Machine-learning estimates, not calculations

According to estimated r2SCAN+rVV10, the Mn5Si3-structured Ti5Si3(10−10)–Pb(111) interface (remark: this method has passed no lab check, and failed one on pairs that react) has a work of separation of 1.58 J m-2.